Provenance: each value below was estimated by a machine-learned model emulating the named method, and none was calculated or measured. Some random noise has been added.

Using estimated HSE, we find that the pair binding energy (neutral defects, positive if bound) for Co on Ge's site next to interstitial Li in diamond-cubic Ge (Fd-3m) is about 1.3 eV.
For a cluster of four Be substituted next to a vacancy in diamond cubic Si (Fd-3m) with the Zr_i defect attached, we find the estimated HSE attachment energy (one extra neutral interstitial joining a neutral cluster, positive if bound) to be about 2.5 eV.
Turning to the (H_{i}–Ru_{i}) defect complex in diamond-cubic germanium, the estimated HSE binding energy (positive if they attract) (between neutral defects) amounts to about 1.9 eV.
[estimated HSE] The binding energy (positive if they attract) (between neutral defects) for Mo on Si's site next to Ta on Si's site in diamond cubic Si (Fd-3m) is 3.12 eV.
Here the E_bind for neutral pair from neutral constituents (energy released on pairing) for Sn on Si's site next to interstitial Pt in zinc-blende SiGe (F-43m, an ordered alloy) is given by estimated HSE as 0.3 eV.
The estimated HSE prediction for the attachment energy (one extra neutral interstitial joining a neutral cluster, positive if bound) of the defect in Si-I made by adding an extra Sc atom between lattice sites to the dopant-decorated vacancy Ge2V is about 3.4 eV.
For a vacancy with three Se on neighbouring lattice sites in Ge with interstitial Ag attached, the estimated HSE neutral-interstitial binding energy is 2.4 eV.
For the total binding energy (neutral cluster relative to all its separate neutral parts, positive if bound) for a vacancy whose nearest neighbours include three As and one Sn in Si-I, the estimated HSE value is about 5.9 eV.
If estimated HSE is used for Pt on Ge's site next to interstitial Ru in zinc-blende SiGe (F-43m, an ordered alloy), the resulting complex binding energy (energy released on pairing) for neutral defects is 1.8 eV.
The predicted trapping energy (energy released when the neutral cluster binds one more neutral interstitial) for a vacancy decorated with four Mg on adjacent substitutional sites in diamond cubic silicon with the Sc_i defect attached, using estimated HSE, is 2.4 eV.
For the interstitial binding energy (relative to the existing neutral cluster and a distant neutral interstitial, positive if bound) for the B_i defect bound to a vacancy whose nearest neighbours include four Sn in diamond-cubic germanium (Fd-3m, #227), the estimated HSE value is 4.49 eV.
The estimated HSE functional places the interstitial trapping energy for the dopant-decorated vacancy N3V in α-Ge with an interstitial Cl atom attached (remark: all defects neutral) at 4.5 eV.
